LiZr3Cl8 (Cm, no. 8) by ML-r²SCAN+U+rVV10 → heat of formation -2.03 eV atom⁻¹
Zr7Ta8MoC16 (P-1) by ML-r²SCAN → heat of formation -0.79 eV atom⁻¹
TlTa12Te16 (Cm, no. 8) by ML-r²SCAN+rVV10 → heat of formation -0.38 eV atom⁻¹
Si2Bi4As2O15 (Fd-3m) by ML-HSE → heat of formation -1.56 eV atom⁻¹
Ni12Ga3Sn (P4/mmm, no. 123) by ML-r²SCAN → heat of formation -0.22 eV atom⁻¹
Mn3Ta8N12 (I-4) by ML-GGA-PBEsol → heat of formation -1.00 eV atom⁻¹
Zr3RuPr3 (Pnma, no. 62) by ML-r²SCAN → heat of formation -0.10 eV atom⁻¹
Ba9Y6Al4GaRu2 (R3m, no. 160) by ML-GGA-PBEsol → heat of formation -0.17 eV atom⁻¹